Surrogate-model predictions

crystal & symmetry & system & functional & remark & result \\
\hline
zircon-type hafnium(IV) silicate & - & complex formed by a N atom occupying an O lattice site and a Fe atom occupying a Si lattice site (NO–FeSi) & ML-predicted HSE06 & shallow levels aren't counted & transition level below conduction band (+3/+1) 5.79 eV \\
wurtzite aluminium nitride & - & complex formed by a P atom occupying an Al lattice site and a Ge atom occupying an Al lattice site (PAl–GeAl) & ML-estimated HSE06 & - & binding energy (positive if they attract) (between neutral defects) 1.06 eV \\
hexagonal lanthanum sesquioxide & - & complex formed by a Ni interstitial defect and a La vacancy defect (Ni_i–Vac_La) & ML-estimated HSE06 & - & binding energy (positive if they attract) (v_La(-3) + Ni_i(0) → v_La–Ni_i(-3)) 1.2 eV \\
ordered Hf0.5Zr0.5O2 & Pc, no. 7 & complex formed by a Zn atom occupying a Hf lattice site and a W atom occupying a Hf lattice site (ZnHf–WHf), ordered alloy structure & ML-predicted HSE06 & shallow levels aren't counted & transition level above valence band (+4/+3) 0.15 eV \\
wurtzite zinc monoxide & P6_3mc, no. 186 & complex formed by a N interstitial defect and a Na atom occupying a Zn lattice site (N_i–Na_Zn) & surrogate HSE06 & - & binding energy (positive if they attract) (between neutral defects) 2.12 eV \\
diamond cubic Si & Fd-3m & Ga on Si's site next to interstitial vanadium (V, which isn't a vacancy) & ML-predicted HSE06 & - & binding energy (positive if they attract) (Ga_Si(-1) + vanadium_i(+1) → Ga_Si–vanadium_i(0)) 0.66 eV \\
InGaZnO4 & P2/m & Hf on In's site next to interstitial Be, an ordered alloy & estimated HSE06 & - & binding energy (positive if they attract) (Hf_In(+1) + Be_i(+2) → Hf_In–Be_i(+3)) -0.54 eV \\
InP & F-43m & S migration by the interstitial mechanism, zinc-blende, charge -2 & estimated r2SCAN & - & migration barrier 1.12 eV \\
ferroelectric orthorhombic hafnium(IV) oxide & - & complex formed by a Co interstitial defect and a Hf vacancy defect (Co_i–Vac_Hf) & ML-HSE06 & - & binding energy (positive if they attract) (v_Hf(-4) + Co_i(+2) → v_Hf–Co_i(-2)) 3.66 eV \\
cubic boron nitride & - & complex formed by a B vacancy defect and a Ca atom occupying a B lattice site (VB–CaB) & estimated HSE06 & - & binding energy (positive if they attract) (Ca_B(-1) + v_B(0) → Ca_B–v_B(-1)) 2.33 eV \\
zinc blende gallium monophosphide & F-43m, no. 216 & complex formed by a Te atom occupying a P lattice site and a Na atom occupying a Ga lattice site (TeP–NaGa) & ML-predicted HSE06 & shallow levels aren't counted & transition level above valence band (0/-1) 0.3 eV \\
α-tin(II) oxide & - & complex formed by a Si atom occupying a Sn lattice site and an As atom occupying an O lattice site (SiSn–AsO) & ML-predicted HSE06 & - & binding energy (positive if they attract) (As_O(-1) + Si_Sn(0) + h⁺ → As_O–Si_Sn(0)) 0.61 eV \\
zinc blende cadmium(II) telluride & - & complex formed by a Te self-interstitial and a Ba atom occupying a Cd lattice site (Te_i–Ba_Cd) & estimated HSE06 & - & binding energy (positive if they attract) (Ba_Cd(0) + Te_i(+1) → Ba_Cd–Te_i(+1)) 0.21 eV \\
monoclinic zirconium(IV) oxide & P2_1/c, no. 14 & complex formed by a Cr interstitial defect and a W atom occupying a Zr lattice site (Cr_i–W_Zr) & ML-predicted HSE06 & - & binding energy (positive if they attract) (between neutral defects) 0.68 eV \\
β-gallium sesquioxide & C2/m, no. 12 & complex formed by a F atom occupying an O lattice site and a B atom occupying a Ga lattice site (FO–BGa) & ML-HSE06 & - & binding energy (positive if they attract) (B_Ga(0) + F_O(+1) → B_Ga–F_O(+1)) 0.49 eV \\
zinc telluride & F-43m, no. 216 & migration of the Cr interstitial, zinc-blende, charge state 0 & estimated r2SCAN & - & migration barrier 0.59 eV \\